monolayer HfS2 on Au(100)
functional: ML-r2SCAN+rVV10
W_ad (unrelaxed): 0.63 J/m^2

amorphous Sb44Ge15Hf15Se26
functional: ML-r2SCAN+rVV10
remark: a learned potential made the glass
per-atom formation energy: -0.32 eV atom⁻¹